# Properties predicted by machine learning for possibly hypothetical materials (not first-principles results)

formula	symmetry	method	remark	result
a-SiO₂/(Ho,Ta)O_x/a-HfO₂ (Ho:Ta = 75:25 in the interlayer)	-	ML-r²SCAN	a learned potential made the glass; this method failed a lab check; the HfO2 is largely crystalline	threshold voltage shift ΔV_th -0.23 V
W₄IrC₂	Cmcm	ML-r²SCAN	-	E_form 0.0 eV/atom
Tl2Mn3O8	C2/m	ML-r2SCAN+U	-	predicted VBM–CBM gap 0.4 eV
Na₉Pu₂AlO₁₂	P1	ML-r²SCAN	-	ion-clamped dielectric constant (r²SCAN) 3.4